Every entry in this file is a machine-learned estimate of what the listed functional would return, not a calculated or measured result. Some random noise has been added.

According to surrogate HSE06, the association energy (energy released on pairing, with all species neutral) for one C atom in place of a host O atom next to a single Sn atom replacing Al in θ-Al2O3 equals 3.04 eV.
The surrogate HSE06 data give the binding energy (cost of moving the two defects far apart, all species neutral) for Ni at an interstitial site as a nearest neighbour of Na on the Hf sublattice in polar orthorhombic HfO2 as about 6.52 eV.
Surrogate HSE06 complex binding energy (sum of the two neutral formation energies minus that of the neutral pair) for the 1NN complex of a single Sr atom replacing Ga with a single Au interstitial in zinc-blende GaSb: 2.10 eV.
Estimated association energy (energy released on pairing, with all species neutral) for an extra Au atom between lattice sites and interstitial H on neighbouring sites in La2O3 (surrogate HSE06): about 3.7 eV.
At the surrogate HSE06 level, the pair dissociation energy (energy needed to split the neutral pair into isolated neutral defects) for a single Se atom replacing C and a vacant lattice site side by side in C (Fd-3m) is about 10.3 eV.
